According to ML-r2SCAN, LuSi deposited on InAlAs₂ (110) has an interfacial energy γ of 0.03 J/m².
According to ML-r2SCAN with HSE06 band edges, Y₂Au deposited on AlSb (110) (remark: this method failed a lab check) has a ΦBn of 0.65 eV.
According to ML-r2SCAN, Ca₂Sn₄Zn₅ [#12] has a plasma frequency of 3.33 eV.
According to ML-r2SCAN, the (110) surface of WOBr4 [I4] has a VBM depth below vacuum of 7.20 eV.
At the ML-r2SCAN+rVV10 level, amorphous Ti89Pb11 oxide (remark: a learned potential made the glass) shows a tensile modulus of 106 GPa.
At the ML-r2SCAN+rVV10 level, SrCl₂ [#38] (temperature: 300 K) shows a κL (isotopically pure) of 1.42 W m-1 K-1.
According to ML-r2SCAN+rVV10, Cd2AsI [Pna21] has a CBM effective mass of 0.136 m0.
At the ML-r2SCAN with hybrid band edges level, an a-Y₀.₆Sr₀.₄O₁.₃ gate dielectric on GaN (remark: a learned potential made the glass; this method failed a lab check) shows a CBM of Y₀.₆Sr₀.₄O₁.₃ relative to GaN of 1.40 eV.
According to ML-r2SCAN, the (010) surface of C2H9N4NaO3S [P-1] has a surface energy per unit area of 0.17 J/m².
At the ML-r2SCAN with HSE06 band edges level, Er on 6H-SiC(000-1) (remark: this method failed a lab check; 4f levels left out) shows a ΦBn of 1.95 eV.
According to ML-r2SCAN with HSE06 band edges, an oxygen-on-chlorine antisite defect in Y₂Ag₇O₂IBr₇Cl [#107] (remark: further charges may be stable) has a (0/+) donor level above the valence band of 0.29 eV.
According to ML-r2SCAN+rVV10, Na₂CrO₄(111) surface [#62] has a surface energy per unit area of 0.53 J/m².
According to ML-r2SCAN+D3, amorphous Ga₇Ge₈Sb₁₀Te₄₅Se₃₀ (remark: a learned potential made the glass) has a predicted electronic band gap ignoring tail states of 1.10 eV.
At the ML model of a dielectric-dependent hybrid + spin-orbit coupling level, the junction between Sr₀.₅Ba₀.₅HfO₃ and BaZrO₃ on a (001) NdScO₃ substrate (remark: this method failed a lab check) shows a CBM of BaZrO₃ relative to Ba₀.₅Sr₀.₅HfO₃ of -0.73 eV.
At the ML-r2SCAN level, Fe₃Co₃Sn₂P₁₆ [#156] shows a predicted band gap of 0.00 eV.
At the ML-r2SCAN level, Ta₁₂V₁₄Te₂Pd₁₃ [#166] (remark: without LO-TO splitting) shows an ω_max(Γ) of 303 1/cm.